Estimates only: a machine-learned model predicted what each named method would give, and no value below is a calculation or measurement. Some random noise has been added.

The short answer is that the ML-estimated r2SCAN segregation energy (minimum dopant energy over interface sites minus its energy within the semiconductor) for the B-on-Si substitution at the Ti3Rh5/Si(111) interface (remark: an idealized interface) is -0.7 eV.
Within ML-estimated r2SCAN, the segregation energy (negative when the best interface site is more stable than a site inside the semiconductor) for the amorphous Si0.7Ge0.3O2/Si(001) heterointerface hosting interstitial Nb (remark: an idealized interface; a learned potential made the glass) comes to -4.1 eV.
The entry for interstitial Co at the buried interface of Os (hcp)-covered SiGe(001) (remark: an idealized interface) records the ML-estimated r2SCAN segregation energy (best interface site versus semiconductor bulk, negative values favour pile-up) as -2.2 eV.
For the segregation energy (energy change on moving the dopant from inside the semiconductor to its most stable interface site) for an interstitial Li atom at the SiGe(001) face beneath a layer of La (remark: an idealized interface), the ML-estimated r2SCAN value is -0.61 eV.
